Estimated by a model fitted to DFT

compound & space group & system & method & remark & result \\
\hline
zinc-blende gallium phosphide & F-43m & oxygen-sodium pair (OP–NaGa) & estimated DFT-HSE06 & shallow levels aren't counted & transition level above valence band (-1/-2) 2.2 eV \\
2H-tungsten diselenide & - & magnesium-fluorine pair (MgW–FSe) & estimated DFT-HSE06 & shallow levels aren't counted & transition level above valence band (0/-1) 0.31 eV \\
c-indium oxide & - & sodium-lanthanum pair (NaIn–LaIn) & ML-predicted DFT-HSE06 & shallow levels aren't counted & transition level above valence band (0/-1) 0.94 eV \\
low quartz (silica) & - & sodium-sodium pair (Na$_{i}$–Na$_{i}$) & ML-predicted DFT-HSE06 & shallow levels aren't counted & transition level above valence band (+2/0) 5.13 eV \\